Rough figures, taken from calculations and perturbed at random

Compound; Symmetry; System; Theory; Remark; CBM-referenced depth of ε(+2/+1) [eV]
o-HfO2; Pca21; Si on Hf's site next to Si on Hf's site; approximate HSE06; the host may rearrange around Si_Hf–Si_Hf(+2); 4.84